At the ML-r2SCAN+rVV10 shifted to the HSE06 gap level, tristrontium uranate (#167) shows an ordinary-ray index of refraction at a wavelength of 589 nm of 1.9.

According to ML-r2SCAN+U shifted to the HSE06 gap, Hf2In5MoF18 (P-3m1) has an ordinary-ray index of refraction at a wavelength of 589 nm of 1.9.